Machine-learning estimates, not calculations

TiO2 (110) [P42/mnm]/ZnSe2 (110) [Pa-3] interface by ML-predicted r2SCAN+rVV10 → work of separation W_sep 0.81 J m⁻²